Machine-learning estimates, not calculations

Within surrogate r²SCAN+rVV10, Ge$_2$As$_2$Te$_5$(0001) covered by Cu$_2$GeTe$_3$(101) (remark: this method failed a lab check: work of separation) is found to have an ideal work of separation of 0.53 J/m^2.

Within surrogate r²SCAN+rVV10, Hf$_3$AlN(010) covered by TiC(100) is found to have an ideal work of separation of 3.74 J/m^2.

Within surrogate r²SCAN+rVV10, Pm-3m MgPd(110) on Fm-3m YSb(100) is found to have an ideal work of separation of 1.47 J/m^2.

Within surrogate r²SCAN+rVV10, Pnnm Pd2B(010) on P63/mmc Nb2AlC(10-10) is found to have an ideal work of separation of 3.23 J/m^2.

Within surrogate r²SCAN+rVV10, Rb$_2$SnCl$_6$(100) covered by Mo$_3$Te$_4$(10$\bar{1}$1) (remark: this method failed a lab check: work of separation) is found to have an ideal work of separation of 0.38 J/m^2.

CoGa$_3$(111) covered by LuRh$_2$(111) was studied in surrogate r²SCAN+rVV10, where its ideal work of separation equals 3.46 J/m^2.

I4/mmm TiGa3(001) on Fm-3m ScSe(100) was studied in surrogate r²SCAN+rVV10, where its ideal work of separation equals 2.15 J/m^2.

Within surrogate r²SCAN+rVV10, Lu$_2$Si$_2$O$_7$(110) covered by Ni(111) (remark: this method failed a lab check: work of separation) is found to have an ideal work of separation of 1.11 J/m^2.

Within surrogate r²SCAN+rVV10, C2/c Cu6Sn5(100) on Pm-3m NbO(110) is found to have an ideal work of separation of 1.98 J/m^2.

P4mm BaTiO3(110) on R-3c AlF3(10-14) was studied in surrogate r²SCAN+rVV10, where its ideal work of separation equals 1.85 J/m^2.

Pm-3m Pd3Sn(100) on P63/mmc Dy(10-10) was studied in surrogate r²SCAN+rVV10, where its ideal work of separation equals 3.92 J/m^2.

P6/mmm YCu5(0001) on P4/mmm FePt(001) was studied in surrogate r²SCAN+rVV10, where its ideal work of separation equals 3.77 J/m^2.

Within surrogate r²SCAN+rVV10, Pm-3m Ca3BiN(110) on I4/mmm Ca4Bi2O(001) is found to have an ideal work of separation of 0.58 J/m^2.

TaC(100) covered by HfGe$_2$(010) was studied in surrogate r²SCAN+rVV10, where its ideal work of separation equals 2.11 J/m^2.

Within surrogate r²SCAN+rVV10, cubic HfO$_2$(110) covered by LaPd$_3$(110) (remark: this method failed a lab check: work of separation) is found to have an ideal work of separation of 1.57 J/m^2.

TiSe$_2$(0001) covered by Mo$_3$Ga(100) was studied in surrogate r²SCAN+rVV10, where its ideal work of separation equals 1.9 J/m^2.

Within surrogate r²SCAN+rVV10, Mo$_3$B$_2$(100) covered by IrO$_2$(100) is found to have an ideal work of separation of 4.32 J/m^2.

Within surrogate r²SCAN+rVV10, tetragonal BaTiO$_3$(100) covered by PtSi(100) (remark: this method failed a lab check: work of separation) is found to have an ideal work of separation of 2.01 J/m^2.

Fm-3m LaTe(100) on Pm-3m SrTl(100) was studied in surrogate r²SCAN+rVV10, where its ideal work of separation equals 0.99 J/m^2.

Within surrogate r²SCAN+rVV10, Fm-3m PtSn2(110) on Pnma BaCu2Se2(001) (remark: this method failed a lab check: work of separation) is found to have an ideal work of separation of 1.26 J/m^2.

LaCuOSe(101) covered by Ge(100) was studied in surrogate r²SCAN+rVV10, where its ideal work of separation equals 0.98 J/m^2.

Ca(001) in contact with BaO-terminated cubic perovskite-type BaSnO$_3$(001) was studied in surrogate r²SCAN+rVV10 (remark: this method failed a lab check: a work of adhesion's change between two substrates), where its ideal work of separation equals 0.97 J/m^2.

Within surrogate r²SCAN+rVV10, Na(110) covered by Ag$_3$Sn(100) is found to have an ideal work of separation of 1.09 J/m^2.

PbTe(110) covered by NiSi$_2$(111) was studied in surrogate r²SCAN+rVV10 (remark: this method failed a lab check: work of separation), where its ideal work of separation equals 0.86 J/m^2.

SrTiO$_3$(100) covered by Co$_2$MnGa(110) was studied in surrogate r²SCAN+rVV10 (remark: this method failed a lab check: work of separation), where its ideal work of separation equals 1.93 J/m^2.

Within surrogate r²SCAN+rVV10, K(110) covered by Ru(10$\bar{1}$0) is found to have an ideal work of separation of 1.43 J/m^2.

I-4 Ni3P(110) on Pm-3m VTc(110) was studied in surrogate r²SCAN+rVV10, where its ideal work of separation equals 4.01 J/m^2.

R-3m Bi(0001) on Fm-3m CeO2(111) was studied in surrogate r²SCAN+rVV10 (remark: this method failed a lab check: work of separation), where its ideal work of separation equals 0.44 J/m^2.

NaYS$_2$(0001) covered by RbSmS$_2$(0001) was studied in surrogate r²SCAN+rVV10, where its ideal work of separation equals 1.21 J/m^2.

Fm-3m ThSe(100) on Fm-3m SrCl2(110) was studied in surrogate r²SCAN+rVV10 (remark: this method failed a lab check: work of separation), where its ideal work of separation equals 0.52 J/m^2.

Within surrogate r²SCAN+rVV10, ZrTe(11$\bar{2}$0) covered by Pt$_3$Ge$_2$(100) is found to have an ideal work of separation of 2.74 J/m^2.

Within surrogate r²SCAN+rVV10, CuSe$_2$(010) covered by VTc(100) is found to have an ideal work of separation of 3.8 J/m^2.